Estimated by a model fitted to DFT

{"formula": "C", "sg": "Fd-3m", "case": "Cu on C's site next to Ti on C's site", "xc": "ML-estimated HSE", "remark": "shallow levels aren't counted", "transition level above valence band (-1/-2) [eV]": 4.82}
{"formula": "InGaZnO4", "sg": "P2/m", "case": "vacancy of Zn next to interstitial In, an ordered alloy", "xc": "surrogate HSE", "remark": "shallow levels aren't counted", "transition level below conduction band (+2/+1) [eV]": 2.92}
{"formula": "4H-SiC", "sg": "P63mc", "case": "In on C's site next to interstitial O", "xc": "surrogate HSE", "binding energy (positive if they attract) (In_C(-1) + O_i(0) → In_C–O_i(-1)) [eV]": 0.43}
{"formula": "m-hafnium(IV) oxide", "case": "Lu–O defect pair (Lu_Hf–O_i)", "xc": "ML-predicted HSE", "remark": "shallow levels aren't counted", "transition level above valence band (-1/-3) [eV]": 2.7}
{"formula": "alpha-calcium difluoride", "case": "As–Mo defect pair (AsCa–MoCa)", "xc": "ML-estimated HSE", "binding energy (positive if they attract) (between neutral defects) [eV]": 1.9}
{"formula": "diamond-cubic germanium", "case": "I–Cu defect pair (I_Ge–Cu_i)", "xc": "ML-estimated HSE", "binding energy (positive if they attract) (I_Ge(+1) + Cu_i(+1) + 2 e⁻ → I_Ge–Cu_i(0)) [eV]": 0.42}
{"formula": "zircon-type ZrSiO4", "case": "V_O-mediated Te_O diffusion, q = +1", "xc": "estimated r²SCAN", "migration barrier [eV]": 3.81}
{"formula": "α-Al2O3", "sg": "R-3c", "case": "Nb on Al's site next to Sc on Al's site", "xc": "ML-HSE", "binding energy (positive if they attract) (Nb_Al(-2) + Sc_Al(0) → Nb_Al–Sc_Al(-2)) [eV]": 0.97}
{"formula": "zinc-blende aluminium arsenide", "sg": "F-43m, #216", "case": "In–F defect pair (In_Al–F_i)", "xc": "ML-HSE", "binding energy (positive if they attract) (In_Al(0) + F_i(-1) → In_Al–F_i(-1)) [eV]": 0.09}
{"formula": "zinc-blende gallium monoarsenide", "case": "Re–Y defect pair (ReGa–YGa)", "xc": "estimated HSE", "remark": "shallow levels aren't counted", "transition level below conduction band (+2/+1) [eV]": 1.11}
{"formula": "zinc-blende ZnSe", "sg": "F-43m", "case": "Na on Zn's site next to P on Zn's site", "xc": "ML-predicted HSE", "binding energy (positive if they attract) (Na_Zn(-1) + P_Zn(+1) → Na_Zn–P_Zn(0)) [eV]": 0.67}
{"formula": "sinoite (disilicon dinitride oxide)", "case": "La–Sc defect pair (LaSi–ScSi)", "xc": "ML-HSE", "remark": "shallow levels aren't counted", "transition level above valence band (+2/+1) [eV]": 0.03}
{"formula": "monoclinic zirconium(IV) oxide", "case": "Ca–P defect pair (CaZr–PZr)", "xc": "ML-HSE", "binding energy (positive if they attract) (Ca_Zr(-2) + P_Zr(-1) → Ca_Zr–P_Zr(-3)) [eV]": 0.11}
{"formula": "diamond cubic Si", "sg": "Fd-3m", "case": "Ag on Si's site next to interstitial Si", "xc": "ML-predicted HSE", "binding energy (positive if they attract) (Ag_Si(0) + Si_i(0) → Ag_Si–Si_i(0)) [eV]": 3.09}
{"formula": "cubic yttrium sesquioxide", "sg": "Ia-3, #206", "case": "Mg–Sc defect pair (MgY–ScY)", "xc": "ML-predicted HSE", "binding energy (positive if they attract) (Fermi level at mid-gap) [eV]": 0.08}
{"formula": "2H-WS2", "sg": "P63/mmc", "case": "Mg on W's site next to Sr on W's site", "xc": "ML-estimated HSE", "binding energy (positive if they attract) (Mg_W(-1) + Sr_W(-1) → Mg_W–Sr_W(-2)) [eV]": 1.11}
{"formula": "2H-moly disulfide", "case": "F–La defect pair (FS–LaMo)", "xc": "ML-estimated HSE", "remark": "shallow levels aren't counted", "transition level below conduction band (0/-1) [eV]": 0.46}
{"formula": "2H-tungsten(IV) selenide", "sg": "P63/mmc, #194", "case": "Mg–F defect pair (Mg_W–F_i)", "xc": "ML-predicted HSE", "binding energy (positive if they attract) (between neutral defects) [eV]": 0.93}
{"formula": "wurtzite GaN", "sg": "P63mc", "case": "I on N's site next to interstitial Ga", "xc": "estimated HSE", "binding energy (positive if they attract) (I_N(0) + Ga_i(+1) → I_N–Ga_i(+1)) [eV]": 0.52}
{"formula": "orthorhombic nickel monosilicide", "case": "V_Si-mediated Hf_Si diffusion", "xc": "surrogate r²SCAN", "migration barrier [eV]": 1.94}
{"formula": "HfSiO4", "sg": "I41/amd", "case": "B on Si's site next to Na on Hf's site", "xc": "estimated HSE", "remark": "shallow levels aren't counted", "transition level above valence band (-1/-2) [eV]": 1.6}
{"formula": "wurtzite zinc monoxide", "case": "Hf–H defect pair (Hf_Zn–H_i)", "xc": "ML-HSE", "binding energy (positive if they attract) (Hf_Zn(+2) + H_i(+1) + 2 e⁻ → Hf_Zn–H_i(+1)) [eV]": -0.4}
{"formula": "fcc aluminium", "case": "O_i diffusion", "xc": "estimated r²SCAN", "migration barrier [eV]": 0.94}
{"formula": "zinc-blende gallium monophosphide", "case": "Sr–W defect pair (SrGa–WGa)", "xc": "ML-predicted HSE", "binding energy (positive if they attract) (Sr_Ga(-1) + W_Ga(+2) → Sr_Ga–W_Ga(+1)) [eV]": 0.83}